Output of a DFT surrogate for known or invented materials (not simulated directly)

We ran ML-HSE06 + SOC on the Al0.5Ga0.5As/In0.25Al0.75As0.4375Sb0.5625 heterojunction (substrate: GaAs(001)) (remark: this method failed a lab check) and found that its barrier height for electrons going from Al0.5Ga0.5As to In0.25Al0.75As0.4375Sb0.5625 is -0.32 eV.
When Er substituting for In in YInSe3 (yttrium indium selenide) in P3m1, trigonal (at the allowed chemical potentials that minimize its formation energy) is calculated with ML-r2SCAN with HSE06 band edges (remark: further charges may be stable), the defect formation energy at mid-gap is 0.55 eV.
When the In0.8125Ga0.1875As0.625P0.375/In0.375Ga0.625As0.3125Sb0.6875 heterojunction (substrate: InP(001)) is calculated with ML-HSE06 + SOC (remark: this method failed a lab check), the barrier height for electrons going from In0.8125Ga0.1875As0.625P0.375 to In0.375Ga0.625As0.3125Sb0.6875 is 0.38 eV.
When WSi2 on In2AsP(001) is calculated with ML-r2SCAN with HSE06 band edges (remark: this method failed a lab check), the barrier height ΦBn is -0.03 eV.